| Compound | Space group | Functional | Result |
|---|---|---|---|
| Cl3CsLiNa | P2_1/m, monoclinic | ML-r2SCAN+rVV10 | electron effective mass me* along the c direction 0.45 m_e |
| AgCoY | Cmcm, orthorhombic | ML-r²SCAN | largest sphere-integrated spin magnetic moment 1.56 Bohr magnetons |